Machine-learning estimates, not calculations

At the surrogate r2SCAN+rVV10 level, Fm-3m Pd(100) on top of I-4 Ni3P(100) shows a work of separation W_sep of 3.6 J/m2.
At the surrogate r2SCAN+rVV10 level, Fm-3m Cu(110) on Fm-3m Pt(111) shows a work of separation W_sep of 4 J/m2.